Rough figures, taken from calculations and perturbed at random.

The approximate r2SCAN meta-GGA data give the top of the highest hop in which the guest moves for Mg migration by the vacancy mechanism in TiSi2 (Fddd, C54, on Ti's site, paired with a vacancy of Ti) (remark: 2 of the search's elastic bands or relaxations gave no result, which could hide a lower path) as 3.17 eV.
With exchange and correlation described by approximate r2SCAN meta-GGA, the top of the highest hop in which the guest moves for the carbon–vacancy pair moving on the nitrogen sublattice in WC-type TaN (P-6m2) is about 4.62 eV.
The approximate r2SCAN meta-GGA prediction for the top of the highest hop in which the guest moves of Sb migration by the vacancy mechanism in Ge (Fd-3m, diamond-cubic, on Ge's site, paired with a vacancy of Ge, charge -2, unpaired electrons: 1) (remark: At the lowest form or the saddle a carrier is only weakly bound, and spreads over much of the supercell; The program warned of excitonic_instability at the lowest form or on the highest hop, so an electronic state may not be the lowest) is about 0.59 eV.
Using approximate HSE06 hybrid DFT, we find that the top of the highest hop in which the guest moves for the chlorine–vacancy pair moving on the selenium sublattice in ZnSe (zinc selenide) (q = +3) (remark: The guest and the vacancy have formal charges of one sign, so they may repel, and be kept together only by the definition) is 0.53 eV.
For reference, the approximate r2SCAN meta-GGA top of the highest hop in which the guest moves for the rhenium–vacancy pair moving on the titanium sublattice in C54 TiSi2 (Fddd) (remark: In r2SCAN the search met a form with two or more host atoms on other elements' sites, 1.6 eV under the path's top) is about 4.8 eV.
The approximate r2SCAN meta-GGA result for the top of the highest hop in which the guest moves of the tin–vacancy pair moving on the scandium sublattice in bixbyite Sc2O3 (Ia-3, q = -2) is 2.4 eV.
Note on the germanium–vacancy pair moving on the lanthanum sublattice in hexagonal La2O3 (P-3m1, q = -2) (remark: The lowest form's or the saddle's largest moves, in the smaller cell and then in HSE06, add up to over 0.8 Å, so HSE06's value is less sure): top of the highest hop in which the guest moves with approximate r2SCAN meta-GGA is 2.53 eV.
For Pt migration by the vacancy mechanism in Al (Fm-3m, fcc, on Al's site, paired with a vacancy of Al), the top of the highest hop in which the guest moves at the approximate r2SCAN meta-GGA level of theory is about 0.92 eV.
When F migration by the vacancy mechanism in ZnO (P63mc, wurtzite, on O's site, paired with a vacancy of O, charge +1) is treated with approximate r2SCAN meta-GGA, the top of the highest hop in which the guest moves is 2.14 eV.
Density functional theory with approximate r2SCAN meta-GGA puts the top of the highest hop in which the guest moves for the carbon–vacancy pair moving on the oxygen sublattice in anatase TiO2 (I41/amd, q = 0) at 1.2 eV.
With approximate r2SCAN meta-GGA, the top of the highest hop in which the guest moves for Ti migration by the vacancy mechanism in Sc2O3 (Ia-3, bixbyite, on Sc's site, paired with a vacancy of Sc, charge -2) is about 3.0 eV.
Next is the sulfur–vacancy pair moving on the oxygen sublattice in α-quartz SiO2 (P3221, q = 0) (remark: At the highest saddle the closed shell isn't the lowest electronic state), where approximate HSE06 hybrid DFT puts the top of the highest hop in which the guest moves at about 4.3 eV.
We report the approximate r2SCAN meta-GGA top of the highest hop in which the guest moves for the boron–vacancy pair moving on the silicon sublattice in Si (q = -1, unpaired electrons: 2) as 2.2 eV.
[approximate r2SCAN meta-GGA] The top of the highest hop in which the guest moves for Be migration by the vacancy mechanism in GaP (F-43m, zinc-blende, on Ga's site, paired with a vacancy of Ga, charge -4) (remark: The guest and the vacancy have formal charges of one sign, so they may repel, and be kept together only by the definition) is about 2.0 eV.
The top of the highest hop in which the guest moves that approximate HSE06 hybrid DFT assigns to the tantalum–vacancy pair moving on the hafnium sublattice in monoclinic HfO2 (P21/c, q = -3) is 3.5 eV.
For the top of the highest hop in which the guest moves of Mn migration by the vacancy mechanism in NiSi2 (Fm-3m, fluorite-type, on Ni's site, paired with a vacancy of Ni) (remark: The final single points moved r2SCAN's barrier by +0.35 eV, so it depends on the k-points, or on which electronic state a run finds; In r2SCAN the search met a form with two or more host atoms on other elements' sites, 1.5 eV under the path's top; The r2SCAN search in 96 sites also met a path whose top is at only about 3.0 eV), approximate r2SCAN meta-GGA yields about 4.4 eV.
The top of the highest hop in which the guest moves obtained with approximate r2SCAN meta-GGA for Sc migration by the vacancy mechanism in TiO2 (P42/mnm, rutile, on Ti's site, paired with a vacancy of Ti, charge -5) (remark: The guest and the vacancy have formal charges of one sign, so they may repel, and be kept together only by the definition) is 2.02 eV.
